* zinc tin antimonide (ZnSnSb$_2$) in P$\bar{4}$m2, tetragonal: ML-r2SCAN+rVV10 ε″ (interband, 0.75 eV) 4.58
* MnPd$_5$Al$_4$ in P4/mmm, tetragonal: ML-DFT-r2SCAN ε″ (interband, 0.75 eV) 26.8
* Sc3RhRe3Si2 in P-62m: ML-DFT-r2SCAN ε″ (interband, 0.75 eV) 26.9
* Rh$_3$PdSn$_4$ in Pm, monoclinic: ML-DFT-r2SCAN ε″ (interband, 0.75 eV) 21.8
* Co$_3$Sn$_2$Pd$_6$Rh$_6$ in Ima2, orthorhombic: ML-DFT-r2SCAN ε″ (interband, 0.75 eV) 70
* GaZr2Te4 in P2/m: ML-r2SCAN+rVV10 ε″ (interband, 0.75 eV) 5.7
* Ta$_2$CSe in P4/nmm, tetragonal: ML-DFT-r2SCAN ε″ (interband, 0.75 eV) 31.7
* ScZr$_7$ in Fm$\bar{3}$m, cubic: ML-DFT-r2SCAN ε″ (interband, 0.75 eV) 40.3